Neural-network predictions for known or invented materials

At the ML-r²SCANh level, Pd2Ga2O7 (C2/m) shows an optical permittivity ε_opt of 5.7.

According to ML-r²SCAN+U, FeZnTlF₆ (P312, no. 149) has an estimated band-gap energy of 2.9 eV.